Estimates for ideal, clean interfaces

tetragonal Hf5Te4(110) on a cubic Sc3InN(110) substrate was studied in ML-predicted r2SCAN+rVV10, where its W_sep equals 1.3 J m-2. Within ML-predicted r2SCAN+rVV10, rhombohedral CuAlO2(01-12) on a cubic CoCr2O4(110) substrate is found to have a W_sep of 1.3 J m-2. Within ML-predicted r2SCAN+rVV10, Pb(001) on top of ZnAl2O4(001) (spinel structure) (remark: this method failed a lab check: a work of adhesion's change between two substrates) is found to have a W_sep of 0.4 J m-2. Within ML-predicted r2SCAN+rVV10, La(111) on top of Ti-terminated Ti3AlC2(0001) (312 MAX structure) (remark: this method has passed no lab check, and failed one on pairs that react) is found to have a W_sep of 2.6 J m-2.